Approximate values from a learned model

[ML-HSE06+SOC] Al0.0625Ga0.9375N/In0.1875Al0.8125N on ZnO(0001) (remark: this method failed a lab check): barrier height for holes going from Al0.0625Ga0.9375N to In0.1875Al0.8125N = 0.3 eV
[ML-HSE06+SOC] Al0.4375Ga0.5625As/AlAs on In0.5Al0.5As(001) (remark: this method failed a lab check): barrier height for holes going from Al0.4375Ga0.5625As to AlAs = 0.3 eV